Machine-learning estimates, not calculations

Within ML-estimated r2SCAN+rVV10, cubic ScB12(110) on γ-Sr2GeSe4(100) (remark: this method failed a lab check: work of separation) is found to have a work of interfacial separation of 1.27 J/m2.
Within ML-estimated r2SCAN+rVV10, I4/mmm Mn2Au(001) on Cmcm YSi(001) is found to have a work of interfacial separation of 2.32 J/m2.
CuAu(101) on Ti-ended Ti5Si3(0001) (Mn5Si3 structure) was studied in ML-estimated r2SCAN+rVV10 (remark: this method has passed no lab check, and failed one on pairs that react), where its work of separation (WoS) equals 3.41 J/m2.
Within ML-estimated r2SCAN+rVV10, B2 VTc(111) on SiO2(110) (I-42d) (remark: this method failed a lab check: work of separation) is found to have a work of interfacial separation of 2.51 J/m2.
Within ML-estimated r2SCAN+rVV10, cubic YPt3(100) on monoclinic CuAl(10-1) is found to have a work of interfacial separation of 4.57 J/m2.
cubic GeTe(100) on cubic ZnS(100) was studied in ML-estimated r2SCAN+rVV10, where its work of interfacial separation equals 0.46 J/m2.
Within ML-estimated r2SCAN+rVV10, Fe(110) bonded to LiF(110) (remark: this method failed a lab check: a work of adhesion's change between two substrates) is found to have a work of separation (WoS) of 0.93 J/m2.
pyrite-type PdAs2(100) on trigonal Ag2F(10-10) was studied in ML-estimated r2SCAN+rVV10, where its work of interfacial separation equals 1.22 J/m2.
hexagonal MnAs(10-10) on CdSb-type ZnAs(010) was studied in ML-estimated r2SCAN+rVV10 (remark: this method failed a lab check: work of separation), where its work of interfacial separation equals 1.11 J/m2.
Mg(0001) bonded to VB(111) was studied in ML-estimated r2SCAN+rVV10 (remark: this method has passed no lab check, and failed one on pairs that react), where its work of separation (WoS) equals 2.36 J/m2.
Within ML-estimated r2SCAN+rVV10, orthorhombic FeB(001) on α-Pt2Si(112) is found to have a work of interfacial separation of 2.83 J/m2.
Ca(001) bonded to KMgF3(110) was studied in ML-estimated r2SCAN+rVV10 (remark: this method failed a lab check: a work of adhesion's change between two substrates), where its work of separation (WoS) equals 0.62 J/m2.